Ba4Bi2Pd8Au3 (Fmmm) by ML-r2SCAN+rVV10 -> bulk modulus 74 GPa
Ta$_{2}$MoN$_{5}$ (C2/m), (101)-oriented surface by ML-DFT-r2SCAN -> E$_{surf}$ 1.03 J m-2